Estimates from a network trained on simulations for real and hypothetical materials (not calculations).

ML-HSE06 on a learned potential's paths gives B diffusion via vacancies in boron trioxide (Pbcn) (ion charge: 3, path: the easiest) a migration barrier E$_{m}$ of 2.2 eV. ML-r2SCAN+rVV10 on a learned potential's paths gives Te migration by the interstitial mechanism in Sb5Te6 (I-42d) (path: the easiest) a migration barrier E$_{m}$ of 0.3 eV. ML-HSE06 on a learned potential's paths gives Nd diffusion via vacancies in neodymium dititanate (P$\bar{1}$) (ion charge: 2, path: the easiest) a migration barrier E$_{m}$ of 2.2 eV. ML-r2SCAN on a learned potential's paths predicts that Ag migration by the vacancy mechanism in Sc4InAg4SnPt4 (Pc) (path: the easiest) has a migration barrier E$_{m}$ of 0.6 eV. ML-r2SCAN on a learned potential's paths gives Au migration by the interstitial mechanism in ScAu3Ge (P4/nmm) (path: the easiest) a migration barrier E$_{m}$ of 0.2 eV. ML-r2SCAN on a learned potential's paths predicts that Nb diffusion via vacancies in Mn$_{5}$Nb$_{14}$Si$_{2}$N$_{7}$ (P$\bar{3}$m1) (path: the easiest) has a migration barrier E$_{m}$ of 2.3 eV. ML-r2SCAN on a learned potential's paths gives K diffusion via vacancies in KCaAsO$_{4}$·8H$_{2}$O (Amm2) (ion charge: 2, path: the easiest) a migration barrier E$_{m}$ of 0.9 eV. ML-r2SCAN+rVV10 on a learned potential's paths predicts that Pb migration by the vacancy mechanism in PbSe (Fm-3m) (charge: 2, path: the easiest) has a migration barrier E$_{m}$ of 1.6 eV. ML-r2SCAN+U on a learned potential's paths predicts that O migration by the interstitial mechanism in Cu2WO4 (I41/amd) (charge: -2, path: the easiest) has a migration barrier E$_{m}$ of 0.7 eV. ML-r2SCAN+rVV10 on a learned potential's paths gives Be diffusion via vacancies in BeZnSe$_{2}$ (P$\bar{4}$m2) (ion charge: 2, path: the easiest) a migration barrier E$_{m}$ of 1.4 eV. ML-HSE06 on a learned potential's paths gives O migration by the vacancy mechanism in Ba2GaO3 (P-31m) (charge: -2, path: the easiest) a migration barrier E$_{m}$ of 0.7 eV. ML-HSE06 on a learned potential's paths gives Ca diffusion via vacancies in Ca$_{3}$Sb$_{4}$ (Fdd2) (path: the easiest) a migration barrier E$_{m}$ of 0.8 eV. ML-r2SCAN+rVV10 on a learned potential's paths gives Ba migration by the interstitial mechanism in BaTe2 (I4/mcm) (charge: 2, path: the easiest) a migration barrier E$_{m}$ of 0.1 eV. ML-r2SCAN on a learned potential's paths gives Ge diffusion via vacancies in ordered Co$_{2}$Ge$_{0.5}$Si$_{0.5}$ (P3m1) (path: the easiest) a migration barrier E$_{m}$ of 0.9 eV. ML-r2SCAN on a learned potential's paths gives Ca diffusion via vacancies in calcium zirconium oxide (Pbam) (ion charge: 2, path: the easiest) a migration barrier E$_{m}$ of 2.5 eV. ML-r2SCAN on a learned potential's paths gives Sn$_{i}$ migration in BaSnBi$_{3}$BSb$_{2}$S$_{12}$ (P$\bar{1}$) (ion charge: 2, path: the easiest) a migration barrier E$_{m}$ of 0.6 eV.